These calculated values have been blurred a little, so none is exact

{"formula": "strontium titanate (SrTiO₃)", "sg": "I4/mcm", "case": "Ptᵢ diffusion, tetragonal, q=+2", "xc": "approximate r2SCAN", "migration barrier (in all three dimensions) [eV]": 3.47}